Estimates for ideal, clean interfaces

{"compound": "MgO(100) with an Ac2O3(0001) overlayer", "method": "surrogate r²SCAN+rVV10", "work of separation W_sep [J m⁻²]": 0.5}
{"compound": "Pnma Ru4Si3(001) on P4/nmm CaHCl(001)", "method": "surrogate r²SCAN+rVV10", "remark": "this method failed a lab check: work of separation", "work of separation W_sep [J m⁻²]": 0.4}
{"compound": "Cmcm NbB(111) on P63/mmc Ti(10-11)", "method": "surrogate r²SCAN+rVV10", "work of separation W_sep [J m⁻²]": 4.9}
{"compound": "SrAgP(10-10) with a Nb5Se4(110) overlayer", "method": "surrogate r²SCAN+rVV10", "remark": "this method failed a lab check: work of separation", "work of separation W_sep [J m⁻²]": 0.6}